Estimated by a model fitted to DFT

Within ML-r2SCAN+rVV10, Zr(0001) on RuO2(100) (rutile structure) (remark: this method has passed no lab check, and failed one on pairs that react) is found to have an interfacial work of separation of 5.8 J/m2.

Pm-3m BaZrO3(100) on R-3m NaRhO2(10-14) was studied in ML-r2SCAN+rVV10, where its interfacial work of separation equals 2.3 J/m2.

tetragonal NbP(103)/hexagonal YGa₂(0001) was studied in ML-r2SCAN+rVV10, where its interfacial work of separation equals 2.9 J/m2.

Within ML-r2SCAN+rVV10, P-3m1 PtTe2(0001) on P63/mmc Sc2O2S(0001) (remark: this method failed a lab check: work of separation) is found to have an interfacial work of separation of 0.3 J/m2.

cubic TiIr₃(111)/rhombohedral Bi(0001) was studied in ML-r2SCAN+rVV10, where its interfacial work of separation equals 1.6 J/m2.

Within ML-r2SCAN+rVV10, Ibam V6Si5(010) on Fd-3m ScNi2(100) is found to have an interfacial work of separation of 4 J/m2.

Within ML-r2SCAN+rVV10, Pnma NiGe(101) on P4/mmm PdHg(101) is found to have an interfacial work of separation of 2.2 J/m2.

Within ML-r2SCAN+rVV10, cubic Pd₃Sn(110)/tetragonal CuGaSe₂(101) (remark: this method failed a lab check: work of separation) is found to have an interfacial work of separation of 1.6 J/m2.

orthorhombic BaAg₂(011)/hexagonal Be(0001) was studied in ML-r2SCAN+rVV10, where its interfacial work of separation equals 1.7 J/m2.

Within ML-r2SCAN+rVV10, Ni(001) on ZnTiO3(0001) (ilmenite structure) (remark: this method failed a lab check: a work of adhesion's change between two substrates) is found to have an interfacial work of separation of 1.4 J/m2.

orthorhombic IrSi(101)/cubic ThN(100) was studied in ML-r2SCAN+rVV10, where its interfacial work of separation equals 2.6 J/m2.

α-Pt₂Si(112)/trigonal Li₂CeP₂(0001) was studied in ML-r2SCAN+rVV10 (remark: this method failed a lab check: work of separation), where its interfacial work of separation equals 1.4 J/m2.

cubic RbCaF₃(100)/orthorhombic GeAsSe(001) was studied in ML-r2SCAN+rVV10, where its interfacial work of separation equals 0.2 J/m2.

hexagonal LiPd(0001)/trigonal MgBe₂N₂(10-11) was studied in ML-r2SCAN+rVV10 (remark: this method failed a lab check: work of separation), where its interfacial work of separation equals 1.1 J/m2.

Within ML-r2SCAN+rVV10, Pm-3m Ti3AlC(110) on Fm-3m Co2FeAl(110) is found to have an interfacial work of separation of 4.6 J/m2.

Within ML-r2SCAN+rVV10, Pnma IrGe(101) on Fm-3m Cu(100) is found to have an interfacial work of separation of 3 J/m2.